crystal  symmetry  system  theory  remark  result
orthorhombic Ag2CuNbSe4  Fddd, orthorhombic  Zr on the Nb site (Zr_{Nb})  an ML model of the study of a defect (r2SCAN+rVV10, against HSE06's band edges, with one trapped carrier's self-interaction removed)  further charges may be stable  defect's formation energy in mid-gap, under the growth that favours it 0.61 eV
rhombohedral Ba6SnNb4O18  R-3m, rhombohedral  Ti on the Nb site (Ti_{Nb}), growth conditions giving the lowest defect formation energy  ML-r2SCAN with HSE06 band edges  further charges may be stable  formation energy with Fermi level in mid gap -0.59 eV
monoclinic TmScSe3  C2/m, monoclinic  Sc vacancy (V_{Sc}), growth conditions giving the lowest defect formation energy  ML-r2SCAN+rVV10 with HSE06 band edges  further charges may be stable  formation energy with Fermi level in mid gap 1.71 eV
tetragonal MgCdSi2P4  I-4, tetragonal  Nd on the Cd site (Nd_{Cd})  an ML model of the study of a defect (r2SCAN, against HSE06's band edges)  further charges may be stable  defect's formation energy in mid-gap, under the growth that favours it 1.72 eV
Y2O2S  P-3m1  Mg on Y's site, in the growth that favours it most  ML-r2SCAN with HSE06 band edges  further charges may be stable  formation energy with Fermi level in mid gap 0.67 eV
monoclinic SiS2  P21/c, monoclinic  Sc on the Si site (Sc_{Si}), growth conditions giving the lowest defect formation energy  ML-r2SCAN with HSE06 band edges  further charges may be stable  formation energy with Fermi level in mid gap 1.14 eV
GeS2  P21/c  Co on Ge's site, in the growth that favours it most  ML-r2SCAN+rVV10 with HSE06 band edges  further charges may be stable  formation energy with Fermi level in mid gap 1.75 eV
GeSi  F-43m  interstitial Si, in the growth that favours it most  ML-r2SCAN with HSE06 band edges  further charges may be stable  formation energy with Fermi level in mid gap 4.02 eV
monoclinic Ba5Sn2N6  C2/c, monoclinic  Tc on the Sn site (Tc_{Sn})  an ML model of the study of a defect (r2SCAN, against HSE06's band edges)  further charges may be stable  defect's formation energy in mid-gap, under the growth that favours it -0.05 eV
trigonal HfMo2O8  P-31c, trigonal  Cl on the O site (Cl_{O}), growth conditions giving the lowest defect formation energy  ML-r2SCAN+rVV10 with HSE06 band edges  further charges may be stable  formation energy with Fermi level in mid gap 0.18 eV
tetragonal La2O2Te  I4/mmm, tetragonal  F on the O site (F_{O}), growth conditions giving the lowest defect formation energy  ML-r2SCAN with HSE06 band edges  further charges may be stable  formation energy with Fermi level in mid gap -0.76 eV
rhombohedral Zn2TeS  R3m, rhombohedral  Te interstitial (Te_{i}), growth conditions giving the lowest defect formation energy  ML-r2SCAN with HSE06 band edges  further charges may be stable  formation energy with Fermi level in mid gap 2.58 eV